Machine-learning estimates, not calculations

1. FeNi₃(100)/ZrSi₂(021) interface: ML-predicted r2SCAN+rVV10 work per unit area to separate the interface into two free surfaces 4.2 J m-2
2. Pt(111) on a Ta₂C(0001) substrate: ML-predicted r2SCAN+rVV10 (remark: this method has passed no lab check, and failed one on pairs that react) reversible work per unit area to separate the interface into two free surfaces 6.2 J m-2
3. Au(111) on Mo5Si3(101) (W5Si3 structure): ML-predicted r2SCAN+rVV10 (remark: this method has passed no lab check, and failed one on pairs that react) reversible work per unit area to separate the interface into two free surfaces 2.7 J m-2
4. Ni₃Sn₄(001)/ZrGe₂(010) interface: ML-predicted r2SCAN+rVV10 work per unit area to separate the interface into two free surfaces 2.3 J m-2
5. P63/mmc Ti2GaN(0001) on Fd-3m MgAl2O4(111): ML-predicted r2SCAN+rVV10 (remark: this method failed a lab check: work of separation) work per unit area to separate the interface into two free surfaces 3.1 J m-2
6. Ag(110)/Tb₂O₂Te(102) interface: ML-predicted r2SCAN+rVV10 (remark: this method failed a lab check: work of separation) work per unit area to separate the interface into two free surfaces 1 J m-2
7. Fm-3m CoSi2(111) on I4/mmm Sr2ZnN2(001): ML-predicted r2SCAN+rVV10 (remark: this method failed a lab check: work of separation) work per unit area to separate the interface into two free surfaces 1.1 J m-2
8. MgGeP₂(001)/TlBr(100) interface: ML-predicted r2SCAN+rVV10 work per unit area to separate the interface into two free surfaces 0.4 J m-2